To the reader: each result here is what a machine-learned model estimates the named functional would give, not a calculation or measurement. Some random noise has been added.

The estimated HSE06 number for the overall binding energy of the MgBi2V cluster in Si (remark: all defects neutral) is 6.0 eV.
For Y3Si5 (AlB2 type with ordered vacancies) on Ge(111) with an extra Sc atom between lattice sites at the interface (remark: an idealized interface), estimated r2SCAN gives the segregation energy as -0.4 eV.
The table lists the estimated HSE06 pair binding energy (neutral charge states, negative if unbound) for the nearest-neighbour configuration of a single P atom replacing Ge and interstitial N in Ge (Fd-3m) as about 1.85 eV.
Method: estimated HSE06; property: neutral-state binding energy; structure: O substituting for Te paired with the P_Cd substitutional defect at nearest-neighbour distance in zinc-blende CdTe; value: 1.5 eV.
With estimated r2SCAN, the relaxed separation work (lower of the values for leaving the impurity on the film or on the substrate) for Pd(111) on HfO2(111) (baddeleyite structure) with 4.1 N atoms per square nanometre where the two meet (remark: not checked against measurements) is 0.4 J/m².
The estimated HSE06 stepwise interstitial binding energy for a dopant-vacancy complex of composition Sn2V in Si (Fd-3m) after capturing a single H interstitial (remark: all defects neutral) is 2.3 eV.
The table lists the estimated r2SCAN best-site segregation energy for N on the Si sublattice at the interface of Si(001) with an overlayer of amorphous Hf0.5Zr0.5O1.45N0.36 (remark: an idealized interface; a learned potential made the glass) as -1.7 eV.
In this work, the pairing energy (isolated neutral defects minus neutral pair, positive if bound) for an extra W atom between lattice sites as a nearest neighbour of the La_Ce substitutional defect in CeO2 at the estimated HSE06 level is 0.54 eV.
In this work, the stepwise interstitial binding energy for the complex formed when one Al atom in an interstitial position joins a monovacancy with two Sn substituted in its first shell in germanium (remark: all defects neutral) at the estimated HSE06 level is about 4.3 eV.
The estimated HSE06 result for the binding energy (drop in energy from two distant neutral defects to one neutral pair) of monolayer WSe2 with the Zn adatom sitting right next to the C_W substitutional defect is 3.9 eV.
